Surrogate-model predictions

Task: estimate the ML-estimated r2SCAN+rVV10 result for a film of V3Si(110) on Y2C(0001).
Answer: work of separation 2.7 J/m²

Task: estimate the ML-estimated r2SCAN+rVV10 result for a film of Al(100) on MgAg(111).
Answer: work of separation 1.93 J/m²

Task: estimate the ML-estimated r2SCAN+rVV10 result for a film of Nb3Te4(10-10) on LaCd(100).
Answer: work of separation 1.63 J/m²

Task: estimate the ML-estimated r2SCAN+rVV10 result for a film of Ta2N(10-10) on LuMg(110).
Answer: work of separation 3.38 J/m²

Task: estimate the ML-estimated r2SCAN+rVV10 result for a film of PtSn2(110) on RbCl(110) (remark: this method failed a lab check: work of separation).
Answer: work of separation 0.38 J/m²

Task: estimate the ML-estimated r2SCAN+rVV10 result for a film of Zr2Se(010) on Sb2Te2Se(0001) (remark: this method failed a lab check: work of separation).
Answer: work of separation 1.81 J/m²

Task: estimate the ML-estimated r2SCAN+rVV10 result for a film of PtCoO2(0001) on MgTe(11-20) (remark: this method failed a lab check: work of separation).
Answer: work of separation 2.59 J/m²

Task: estimate the ML-estimated r2SCAN+rVV10 result for Be(0001) on a B-terminated ReB2(0001) substrate (remark: this method has passed no lab check, and failed one on pairs that react).
Answer: work of separation 2.09 J/m²